Rough figures, taken from calculations and perturbed at random.

Note that the approximate r2SCAN (VASP, relaxed) change in electron Schottky barrier height for S substituting for Ge in plane 2 (site 3, 2 Ge and 2 Si neighbors) at the a-Ti₀.₅₀(Si,Ge)0.50/Si₀.₅Ge₀.₅ interface, wide sample 1 is about -0.39 eV.
When P for Ge in the film (site 3, with 1 Ti and 3 Si as neighbours) at a contact of amorphous Ti0.50(Si,Ge)0.50 on Si0.5Ge0.5, sample 7 is treated with approximate HSE06+SOC, the change in electron Schottky barrier height is about -0.20 eV.
For reference, the approximate HSE06+SOC change in electron Schottky barrier height for the Al-for-Si substitution in layer 2 of a-Co₀.₅₀Si₀.₅₀/Si interface sample 1 (site 4, NN: 2 Co + 3 Si) is about -0.18 eV.
Approximate r2SCAN (Ansatz, unrelaxed, k points: 2) puts the change in electron Schottky barrier height for Ga substituting for Si in plane 3 (site 2, 4 Si neighbors) at the a-Ti₀.₅₀Si₀.₅₀/Si interface, sample 1 at about 0.5 eV.
If approximate HSE06+SOC is used for the In-for-Si substitution in layer 2 of a-Ti₀.₆₂Si₀.₃₈/Si interface sample 2 (site 3, NN: 1 Ti + 4 Si), the resulting change in electron Schottky barrier height is about 0.29 eV.
For the change in electron Schottky barrier height for substitutional As on Si site 8 (3 Ti, 1 Ge and 1 Si neighbors) in the amorphous Ti₀.₅₀(Si,Ge)0.50 contact layer on Si₀.₅Ge₀.₅ (sample 7), the approximate r2SCAN (VASP, relaxed) value is about -0.24 eV.
In the approximate HSE06+SOC description of Si-site In at the junction of amorphous Ti₀.₆₂(Si,Ge)0.38 with Si₀.₅Ge₀.₅ (sample no. 1, layer 3, site no. 1, local environment: 2 Ge, 2 Si), the change in electron Schottky barrier height is about 0.38 eV.
